Surrogate-model predictions

| Compound | Method | Remark | Work of separation [J/m²] |
|---|---|---|---|
| I4/mmm Pt2Si(112) on Pnma Sb2S3(100) | ML-estimated r²SCAN+rVV10 | this method failed a lab check: work of separation | 0.87 |
| Pnma TlF3(010) on I41/amd HfSiO4(110) | ML-estimated r²SCAN+rVV10 | - | 1.27 |